Machine-learning estimates, not calculations

crystal	theory	remark	work of separation [J/m²]
Ir (001) coating on SrSnO3 (001) (orthorhombic perovskite type)	surrogate r2SCAN+rVV10	this method failed a lab check: a work of adhesion's change between two substrates	2.55
ZnS (100) [F-43m] on InF3 (10-14) [R-3c]	surrogate r2SCAN+rVV10	-	1.69
I4/mmm Sr2TiO4(001) on C2/m As2Te3(001)	surrogate r2SCAN+rVV10	-	0.49
YZn (100) [Pm-3m] on PdCoO2 (0001) [R-3m]	surrogate r2SCAN+rVV10	-	6.17